Machine-learning estimates for materials that may not exist (not calculations):

When the (112) facet of RhNb₂B₂ (Immm) is calculated with an ML model of the study of adsorption in HSE06+D4 (starting from r²SCAN's structures), the ΔE_ads of O (HSE06-D4) is -1.99 eV. When Ag₂GaInNa₂S₅ (C2/c) is calculated with ML-r2SCAN, the estimated band gap E_g is 1.42 eV. We ran ML-r²SCAN+rVV10 on Sn₃₀.₃Zn₄.₅O₆₅.₂ glass (remark: a learned potential made the glass) and found that its formation energy E_f is -1.72 eV per atom. When Ti₇Ba₂O₁₆ (R-3) is calculated with ML-r2SCAN, the total (electronic + ionic) dielectric constant is 78.